Estimates from a network trained on simulations (not calculations)

1. CsZnP (P4/nmm): ML-r²SCAN mean lattice thermal conductivity with one isotope of each element at 300 K by the Boltzmann equation in r2SCAN 2.06 W/(m K)
2. interface of InSb with CdxMg1−xTe (x = 0.6875), strained to CdTe (110): ML-HSE06 with spin–orbit coupling (remark: this method failed a lab check) electron barrier from the first layer into the second 0.69 eV
3. BiTa7O19 (P-6c2, #188), point defect Va(O): ML-r2SCAN with HSE06 band edges (remark: further charges may be stable) transition level above valence band (+1/0) 3.33 eV
4. Al36.8Lu8.6O27.3N27.3 glass: ML-r2SCAN+rVV10 (remark: a learned potential made the glass) density 4.62 g/cm³